According to ML-r2SCAN with HSE06 band edges, an YSb/GaN(10-10) stack (remark: this method failed a lab check) has an n-type Schottky barrier height of 0.89 eV.
According to ML-r2SCAN with HSE06 band edges, a Pt7Cu/AlGaN2(000-1) stack (remark: this method failed a lab check) has an n-type Schottky barrier height of 2.16 eV.
According to ML-r2SCAN with HSE06 band edges, a HfRu/Si(110) stack (remark: this method failed a lab check) has an n-type Schottky barrier height of 0.41 eV.
According to ML-r2SCAN with HSE06 band edges, Mo2C on GaN(0001) (remark: this method failed a lab check) has an n-type Schottky barrier height of 1.20 eV.
At the ML-r2SCAN with HSE06 band edges level, ZrSi on InAlP2(110) (remark: this method failed a lab check) shows an n-type Schottky barrier height of 0.96 eV.
According to ML-r2SCAN with HSE06 band edges, ZrIr2 on c-BN(110) (remark: this method failed a lab check) has an n-type Schottky barrier height of 2.91 eV.
At the ML-r2SCAN with HSE06 band edges level, a VNi3/InAlP2(110) stack (remark: this method failed a lab check) shows an n-type Schottky barrier height of 1.02 eV.
According to ML-r2SCAN with HSE06 band edges, a ScNiSi/6H-SiC(0001) stack (remark: this method failed a lab check) has an n-type Schottky barrier height of 1.05 eV.